Surrogate-model predictions

Formula & Theory & Remark & Work of separation [J/m²] \\
\hline
YSe (100) [Fm3̄m]/KF (100) [Fm3̄m] & ML-estimated r²SCAN+rVV10 & this method failed a lab check: work of separation & 0.4 \\
CoAl (110) [Pm3̄m]/LaYO₃ (001) [Pnma] & ML-estimated r²SCAN+rVV10 & this method failed a lab check: work of separation & 1.5 \\
Zr₅Al₃C (0001) [P6₃/mcm]/YSi₂ (112̄0) [P6/mmm] & ML-estimated r²SCAN+rVV10 & - & 3.1 \\
Tc (0001) [P6₃/mmc]/NbGe₂ (0001) [P6₂22] & ML-estimated r²SCAN+rVV10 & - & 4.2 \\